ML estimates (not calculations):

compound & symmetry & method & surface energy σ [J m⁻²] \\
\hline
monoclinic HgSn3LuP(10-1) slab & P2_1/m & ML-r2SCAN+rVV10 & 0.58 \\